Predictions of a model fitted to DFT for materials that may not exist

2L-PtI2 / ML-r2SCAN+rVV10 (remark: this method failed a lab check) / work of separation: 0.313 J/m²